Surrogate-model predictions

wurtzite ZnO, Cr_i-N_i associate
functional: estimated HSE06
remark: shallow levels aren't counted
(0/+) CTL above the VBM: 2.18 eV

α-Al2O3, C_Al-Na_Al associate
functional: ML-HSE06
Eb (positive means attraction) for C_Al⁻ + Na_Al²⁻ → (C_Al-Na_Al)³⁻: -0.08 eV

hexagonal BN, gold hopping between interstitial positions, q = 0
functional: ML-estimated r²SCAN
migration barrier: 0.2 eV

wurtzite BeO (space group P63mc), La on Be's site next to N on O's site
functional: ML-HSE06
remark: shallow levels aren't counted
(0/+) CTL above the VBM: 2.4 eV

zinc-blende SiGe (space group F-43m), Cr on Si's site next to Ga on Si's site, an ordered alloy
functional: ML-predicted HSE06
remark: shallow levels aren't counted
(-/0) CTL above the VBM: 0.34 eV

diamond-cubic Ge (space group Fd-3m), Cl on Ge's site next to interstitial H
functional: ML-HSE06
remark: shallow levels aren't counted
(+/2+) CTL above the VBM: 0.39 eV

diamond-cubic Si, beryllium hopping between interstitial positions, q = 0
functional: surrogate HSE06
migration barrier: 0.75 eV

4H-SiC, Br_C-F_i associate
functional: surrogate HSE06
Eb (positive means attraction) for neutral defects: 3.81 eV

HfZrO4 (hafnium zirconium oxide) (space group Pc), Be_Hf-Cd_Zr associate, an ordered alloy
functional: ML-estimated HSE06
Eb (positive means attraction) for Be_Hf²⁻ + Cd_Zr²⁻ → (Be_Hf-Cd_Zr)⁴⁻: -0.24 eV

cubic Y2O3 (space group Ia-3), Be on Y's site next to interstitial O
functional: ML-estimated HSE06
remark: shallow levels aren't counted
(0/+) CTL above the VBM: 1.36 eV

low quartz (SiO2), As_O-Ca_Si associate
functional: ML-estimated HSE06
Eb (positive means attraction) for As_O⁰ + Ca_Si⁻ → (As_O-Ca_Si)⁻: 3.75 eV

monoclinic HfO2 (space group P21/c), Te_O-Cu_i associate
functional: ML-predicted HSE06
Eb (positive means attraction) for Te_O⁰ + Cu_i⁺ → (Te_O-Cu_i)⁺: 0.76 eV

indium gallium zinc oxide (space group P2/m), pair made of hafnium substituting for zinc and boron substituting for zinc, ordered alloy structure
functional: ML-predicted HSE06
Eb (positive means attraction) for B_Zn⁺ + Hf_Zn²⁺ → (B_Zn-Hf_Zn)³⁺: -0.25 eV

zinc-blende AlAs, ruthenium hopping between interstitial positions, q = +1
functional: surrogate r²SCAN
migration barrier: 0.98 eV

tetragonal SrTiO3 (space group I4/mcm), Fe on Ti's site next to Mo on Ti's site
functional: ML-predicted HSE06
Eb (positive means attraction) for Fe_Ti⁺ + Mo_Ti²⁺ → (Fe_Ti-Mo_Ti)³⁺: -0.1 eV

CuAu-I ordered InGaAs2 (space group P-4m2), Sn_Ga-V_Ga associate, an ordered alloy
functional: ML-predicted HSE06
Eb (positive means attraction) for Sn_Ga⁺ + V_Ga²⁻ → (Sn_Ga-V_Ga)⁻: 0.64 eV